Surrogate-model predictions

We ran ML-HSE06 hybrid DFT on the complex formed by In-site La and In-site Mg (La_In–Mg_In) in indium phosphide and found that its binding energy (isolated defects minus complex) for neutral defects is 0.03 eV.